Machine-learning estimates, not calculations

ML-predicted HSE06 run on zinc-blende GaAs, Al atom occupying a Ga site next to a Cl_As substitution finished: binding energy associated with Al_Ga(0) + Cl_As(+2) → Al_Ga–Cl_As(+2) = 0.16 eV
ML-estimated HSE06 run on 4H-SiC, substitutional W on the Si sublattice next to a missing Si atom finished: binding energy (positive if they attract) (W_Si(0) + v_Si(-3) → W_Si–v_Si(-3)) = 1.61 eV
surrogate HSE06 run on ferroelectric orthorhombic HfO2, single Mo atom replacing Hf and B at a site normally held by Hf side by side finished: complex binding energy for total charge -7 = -0.83 eV
ML-predicted HSE06 run on hexagonal GeO2, substitutional Sr on the Ge site directly beside substitutional P on the Ge site finished: binding energy (positive if they attract) (P_Ge(+1) + Sr_Ge(-2) → P_Ge–Sr_Ge(-1)) = 1.99 eV
ML-predicted r2SCAN run on LiTaO3 (space group R3c), +3 state of Ga atom at an interstitial site, rhombohedral finished: migration barrier = 1.94 eV
estimated HSE06 run on Cu2O (space group Pn-3m), nearest-neighbour pair of one Mn atom in place of a host Cu atom and substitutional Si on the Cu site finished: binding energy (positive if they attract) (Mn_Cu(0) + Si_Cu(+1) → Mn_Cu–Si_Cu(+1)) = 0.33 eV
surrogate HSE06 run on 2H-WSe2, Br_Se-Ti_W pair finished: binding energy for Br_Se(+1) + Ti_W(-2) → Br_Se–Ti_W(-1) = 1.13 eV
ML-estimated HSE06 run on 2H-MoS2, single Y atom replacing Mo immediately neighbouring the Zr-on-Mo substitution (remark: shallow levels aren't counted) finished: thermodynamic charge transition level (-2/-3) from the valence band = 0.66 eV
ML-HSE06 run on beta-Ga2O3 (space group C2/m), nearest-neighbour pair of Li at a site normally held by Ga and Cu at a site normally held by Ga finished: binding energy evaluated at the conduction band's bottom = -1.4 eV
estimated HSE06 run on cubic GaSb, Ta atom occupying a Ga site beside an As atom occupying a Ga site finished: binding energy (positive if they attract) (As_Ga(0) + Ta_Ga(0) → As_Ga–Ta_Ga(0)) = 0.15 eV
ML-predicted HSE06 run on zinc-blende SiGe (space group F-43m), Sn_Si substitutional defect directly beside B substituting for Si, an ordered alloy finished: fixed-charge binding energy (q = -1) = 0.09 eV
ML-estimated HSE06 run on cubic Y2O3 (space group Ia-3), La atom occupying an Y site next to a Ni_i interstitial (remark: shallow levels aren't counted) finished: location of ε(+3/+2) above the valence band edge = 0.56 eV
ML-predicted r2SCAN run on zircon, ZrSiO4, vacancy-assisted As on O sites (with V_O) [-1] finished: migration energy = 3.78 eV
ML-predicted HSE06 run on zinc-blende ZnS, substitutional Sb on the Zn site with a vacancy left by a missing Zn atom as its nearest neighbour (remark: shallow levels aren't counted) finished: ε(-1/-2) above the valence band maximum = 3.19 eV
estimated HSE06 run on zinc-blende InP, interstitial O atoms, q = -2 finished: rate-limiting migration barrier = 1.89 eV
estimated HSE06 run on beta-Si3N4, complex formed by a vanadium interstitial defect and substitutional O on the N site (remark: shallow levels aren't counted) finished: (+2/+1) thermodynamic transition level above the valence band edge = 2.22 eV
ML-predicted HSE06 run on diamond cubic Si (space group Fd-3m), substitutional Ca on the Si site immediately neighbouring the Cl_i defect finished: reaction energy gain for Ca_Si(-2) + Cl_i(+1) → Ca_Si–Cl_i(-1) = 1.49 eV
surrogate HSE06 run on wurtzite GaN (space group P63mc), nearest-neighbor pair of a Zn_Ga substitution and Ti substituting for Ga finished: charge-conserving binding energy for Ti_Ga(+1) + Zn_Ga(-1) → Ti_Ga–Zn_Ga(0) = 0.62 eV
surrogate hybrid DFT (HSE06) run on diamond (C), defect pair of an interstitial Be atom and an interstitial vanadium atom finished: pairing energy (EF at the VBM, positive if bound) = -1.03 eV
estimated HSE06 run on wurtzite beryllium monoxide, vacancy on the oxygen sublattice adjacent to a vanadium interstitial defect finished: binding energy (positive if they attract) (v_O(+2) + vanadium_i(+2) → v_O–vanadium_i(+4)) = -1.68 eV
surrogate HSE06 run on monoclinic ZrO2, complex of an Al atom occupying a Zr site and Re in place of one Zr atom finished: binding energy (positive if they attract) (Al_Zr(-1) + Re_Zr(-1) → Al_Zr–Re_Zr(-2)) = -0.02 eV
ML-estimated HSE06 run on HfZrO4 (space group Pc), Ti_Zr substitutional defect in the first coordination shell of Cu substituting for Zr, an ordered alloy finished: binding energy, neutral complex from neutral partners = 0.35 eV
ML-estimated HSE06 run on orthorhombic Si2N2O, Cl at an O site next to a K atom at an interstitial site finished: energy gain upon Cl_O(-1) + K_i(-1) → Cl_O–K_i(-2) = -0.22 eV
estimated HSE06 run on θ-Al2O3, As at an O site next to a Sn atom occupying an Al site finished: binding energy (positive if they attract) (As_O(+1) + Sn_Al(+1) → As_O–Sn_Al(+2)) = -0.28 eV